Estimated by a model fitted to DFT

surrogate HSE06 gives Y at a site normally held by Si paired with substitutional As on the Si site at nearest-neighbour distance in α-quartz SiO2 an energy released by the reaction As_Si(-1) + Y_Si(-1) → As_Si–Y_Si(-2) of -0.36 eV.
ML-estimated HSE06 gives the C_O substitutional defect and the Ag_Zn substitutional defect side by side in wurtzite ZnO [P63mc] (remark: shallow levels aren't counted) a depth of the +3/+1 level below the CBM of 1.3 eV.
ML-HSE06 gives Be on Y's site next to S on O's site in cubic Y2O3 [Ia-3] (remark: shallow levels aren't counted) a +1/-1 thermodynamic level (from VBM) of 2.34 eV.
surrogate HSE06 predicts that N substituting for C paired with Sr in place of one Si atom in 4H-SiC [P63mc] has a binding energy (positive if they attract) (N_C(+1) + Sr_Si(-1) → N_C–Sr_Si(0)) of 1.85 eV.
ML-predicted HSE06 predicts that Ba on Al's site next to Zn on Al's site in wurtzite AlN has a neutral binding energy of 1.02 eV.
surrogate r2SCAN gives the Cd_Ga–V_Ga complex in the -3 charge state in GaN (wurtzite) a hopping barrier for long-range diffusion of 2.14 eV.
ML-HSE06 gives Hf on the Cd sublattice and the V_Te defect side by side in zinc-blende CdTe (remark: shallow levels aren't counted) a +1/0 thermodynamic level (from VBM) of 1.38 eV.
ML-estimated HSE06 gives La on Al's site next to O on Al's site in θ-Al2O3 a binding energy of the neutral pair of 1.11 eV.
estimated HSE06 gives the 1NN complex of one Sc atom in place of a host Hf atom with substitutional Li on the Hf site in m-HfO2 a binding energy of the pair in charge state -1 of 0.44 eV.
ML-estimated HSE06 gives an extra, interstitial Cl atom beside Re at a Sc site in cubic Sc2O3 [Ia-3] a defect-pair binding energy for Re_Sc(+1) + Cl_i(0) → Re_Sc–Cl_i(+1) of 0.81 eV.
surrogate HSE06 predicts that F substituting for O paired with interstitial Li in anatase TiO2 has a binding energy (positive if they attract) (F_O(+1) + Li_i(+1) → F_O–Li_i(+2)) of -0.1 eV.